* rhombohedral Ti₂BeAl₃ in R3̄m, no. 166, (101̄1) facet: an ML model of the study of adsorption in HSE06+D4 (starting from r²SCAN's structures) ΔE_ads(OH) at the HSE06-D4 level -1.73 eV
* monoclinic B₂C₁₇N₅ in Cm, no. 8: ML-r²SCAN+rVV10 K_0 128 GPa
* hexagonal Ti₄CuInP₂ in P6̄m2, no. 187: ML-r2SCAN formation energy -0.81 eV/atom
* hexagonal CaGa₂ in P6₃/mmc, no. 194: ML-r2SCAN (remark: without LO-TO splitting) ω_max(Γ) 240 cm-1
* ZnCd2Hg3Te6 in P-1: ML-r2SCAN ε_elec from r2SCAN 10.3
* In₀.₄₃₇₅Ga₀.₅₆₂₅As₀.₁₈₇₅P₀.₈₁₂₅/Al₀.₅In₀.₅P heterojunction, strained to GaAs (110): ML-HSE06 + SOC (remark: this method failed a lab check) VBO (In₀.₄₃₇₅Ga₀.₅₆₂₅As₀.₁₈₇₅P₀.₈₁₂₅ relative to In₀.₅Al₀.₅P) 0.40 eV
* Rb2SrLiRuBr6Cl2 in P-1: ML-r²SCAN+rVV10 CBM effective mass 11.5 m_e
* orthorhombic neodymium(III) sulfide (100)/cubic zinc aluminate (100) interface, lattice match 2: ML-r²SCAN+rVV10 with HSE06 band edges (remark: 4f levels left out) VBO (Nd₂S₃ relative to ZnAl₂O₄) 2.20 eV
* amorphous SiO2/HfO2 with an oxide layer of 50% Ti and 50% Sr: ML-r2SCAN (remark: a learned potential made the glass; this method failed a lab check; the HfO2 is largely crystalline) threshold voltage shift ΔV_th -0.638 V
* hexagonal TaVGe in P6̄2m, no. 189, (213̄0) facet: ML-r2SCAN surface energy per unit area 2.40 J m-2
* orthorhombic Li₂SH₆ in P2₁2₁2₁, no. 19: ML-HSE06 predicted band-gap energy 5.73 eV
* monolayer Sb2Te3 on AuIn2(111): ML-r²SCAN+rVV10 unrelaxed interfacial cleavage energy 0.51 J m-2